These calculated values have been blurred a little, so none is exact

formula; symmetry; case; functional; remark; result
GaN; P63mc; Ca migration by the vacancy mechanism, wurtzite, on Ga's site, paired with a vacancy of Ga, charge -4; approximate HSE06 hybrid DFT; The guest and the vacancy have formal charges of one sign, so they may repel, and be kept together only by the definition; migration barrier (within the (0 0 1) plane) 2.41 eV
elemental silicon; -; complex of oxygen in an interstitial position and zinc on a lattice site; approximate HSE06 hybrid DFT; -; binding energy (positive if they attract) (Fermi level at the valence band's top) 0.83 eV
SiC; F-43m; N migration by the vacancy mechanism, 3C, on Si's site, paired with a vacancy of Si, charge +1, unpaired electrons: 2; approximate r2SCAN meta-GGA; "In r2SCAN a form with the empty site further from the guest, or the host further rearranged, lies up to 0.4 eV below the lowest compact form; In r2SCAN the search met a form with two or more host atoms on other elements' sites, 6.0 eV under the path's top; The r2SCAN search in 128 sites also met a path whose top is at only about 4.5 eV"; migration barrier (in all three dimensions) 5.66 eV
α-aluminum(III) oxide; -; complex of interstitial oxygen and a carbon atom occupying an aluminum lattice site; approximate HSE06 hybrid DFT; the host may rearrange around C_Al–O_i(+3); binding energy (positive if they attract) (C_Al(+2) + O_i(+1) → C_Al–O_i(+3)) 1.13 eV
monoclinic hafnium(IV) oxide; P21/c, monoclinic; complex of a sulfur atom occupying an oxygen lattice site and a carbon atom occupying an oxygen lattice site; approximate HSE06 hybrid DFT; a level of C_O–S_O may be missing; transition level below conduction band (+1/0) 2.32 eV